Estimated by a model fitted to DFT

surrogate HSE06 predicts that the zirconium-sodium pair (Zr(Hf)–Na(Hf)) in ferroelectric orthorhombic HfO2 has an Eb for EF at midgap (energy released on pairing) of 0.07 eV.